Crystal; Symmetry; Theory; Enthalpy of formation [eV atom⁻¹]
tetragonal RaSr2PbF8; #139; ML-r2SCAN meta-GGA; -3.7
rhombohedral K4Y3ScS8; #166; ML-r2SCAN meta-GGA; -2.2